Machine-learning estimates, not calculations

ML-r2SCAN+rVV10 gives hexagonal Zr(0001) covered by trigonal V₆C₅(0001) a work of separation of 5.25 J/m².